compound & space group & theory & maximum longitudinal piezoelectric stress coefficient [C m⁻²] \\
\hline
ZnAlON & Pca21 & ML-r²SCAN & 1.1 \\
C10H16ClNO & P21, No. 4 & ML-r2SCAN+rVV10 and r2SCAN & 0.1 \\
Ba2MgB2S6 & Pm & ML-r2SCAN+rVV10 and r2SCAN & 0.2 \\
As4Be3P18Sr16 & P21, No. 4 & ML-r2SCAN+rVV10 and r2SCAN & 0.2 \\